A fitted model's guesses for known or invented materials (not simulated directly).

Cs<sub>2</sub>CaI<sub>3</sub>Br (space group No. 71); ML-r²SCAN+rVV10; hole effective mass along c: 5 mₑ
BaSr<sub>3</sub>O<sub>4</sub> (space group No. 65); ML-r2SCAN; hole effective mass along c: 1.4 mₑ
LuSc<sub>3</sub>(BO<sub>3</sub>)<sub>4</sub> (space group No. 155); ML-r2SCAN; hole effective mass along c: 4 mₑ
TbNdGd2Bi2O10 (space group Pbca); ML-r2SCAN; hole effective mass along c: 7 mₑ
Cs<sub>3</sub>K<sub>2</sub>Ca<sub>3</sub>Tl<sub>4</sub>I<sub>15</sub> (space group No. 13); ML-r²SCAN+rVV10; hole effective mass along c: 2.1 mₑ
Ba<sub>2</sub>Ac<sub>2</sub>ZnW<sub>2</sub>O<sub>12</sub> (space group No. 148); ML-r2SCAN; hole effective mass along c: 9 mₑ
Sr<sub>2</sub>PCl (space group No. 166); ML-r²SCAN+rVV10; hole effective mass along c: 8 mₑ
MgBeSi2Sb4 (space group I-4); ML-r2SCAN; hole effective mass along c: 0.3 mₑ
K<sub>2</sub>LiInAs<sub>2</sub> (space group No. 64); ML-r²SCAN+rVV10; hole effective mass along c: 0.9 mₑ
Sr<sub>3</sub>Ti<sub>2</sub>WO<sub>9</sub> (space group No. 164); ML-r²SCAN+U; hole effective mass along c: 2.4 mₑ
PTiSbO<sub>6</sub> (space group No. 149); ML-r2SCAN; hole effective mass along c: 0.8 mₑ
K6OF4 (space group R-3c); ML-r²SCAN+rVV10; hole effective mass along c: 21 mₑ
Rb<sub>3</sub>NaTl<sub>2</sub>H<sub>6</sub> (space group No. 164); ML-r2SCAN; hole effective mass along c: 0.5 mₑ
Y<sub>3</sub>Ge<sub>5</sub>ON<sub>9</sub> (space group No. 57); ML-r2SCAN; hole effective mass along c: 1.3 mₑ
Sr3CO5 (space group I4/mcm); ML-r2SCAN; hole effective mass along c: 3 mₑ
GdSiBO5 (space group P31); ML-r2SCAN; hole effective mass along c: 1.6 mₑ
KBaMnO4 (space group I-4); ML-r²SCAN+U; hole effective mass along c: 9 mₑ
NaRb<sub>2</sub>TaS<sub>4</sub> (space group No. 121); ML-r2SCAN; hole effective mass along c: 2.5 mₑ
NaI<sub>3</sub>O<sub>8</sub> (space group No. 81); ML-r2SCAN; hole effective mass along c: 5 mₑ
LaTl<sub>3</sub>Te<sub>7</sub> (space group No. 19); ML-r²SCAN+rVV10; hole effective mass along c: 1.7 mₑ
Mg<sub>2</sub>BiVO<sub>6</sub> (space group No. 36); ML-r2SCAN; hole effective mass along c: 2.7 mₑ
Na6Pd3Se4O2 (space group Cmc21); ML-r2SCAN; hole effective mass along c: 4 mₑ
CrSbSe3 (space group Pnma); ML-r²SCAN+rVV10; hole effective mass along c: 1.1 mₑ
ZrP<sub>2</sub>O<sub>7</sub> (space group No. 58); ML-r2SCAN; hole effective mass along c: 5 mₑ